Source of all values: a machine-learned model estimating the named method's output, not calculations or measurements. Some random noise has been added.

Using ML-predicted HSE06, we find that the neutral complex binding energy for a defect pair in silicon with Co at a site normally held by Si next to one Ga atom in place of a host Si atom is about 0.17 eV.
Within the ML-predicted r2SCAN approximation, the relaxed work of adhesion for a layer of Pt(001) on a substrate of delafossite-type PtCoO2(01-12) with 2.9 atoms of Cl per square nanometre sandwiched between them (remark: not checked against measurements) takes the value 0.5 J/m2.
In ML-predicted HSE06, the total neutral-cluster binding energy associated with a single PTeV defect in Ge is 3.9 eV.
The ML-predicted r2SCAN prediction for the energy of segregation (dopant at the optimal interface site minus dopant in the semiconductor) of the Gd3Si5/Si(110) interface with C on the Si sublattice (remark: an idealized interface) is -1.7 eV.
What does ML-predicted HSE06 give for the binding energy of an interstitial Ni atom as a nearest neighbour of substitutional Se on the O site in monoclinic ZrO2 (remark: all defects neutral)? about -0.53 eV.
Entry for the Se_Si substitutional defect at the plane of contact between Rh and Si(001) (remark: an idealized interface): ML-predicted r2SCAN interfacial dopant segregation energy = about -1.67 eV.
For a single Co interstitial at an interface site in the CaGe (CrB type)/Si(110) stack (remark: an idealized interface), we find the ML-predicted r2SCAN segregation energy (minimum dopant energy over interface sites minus its energy within the semiconductor) to be -1.2 eV.
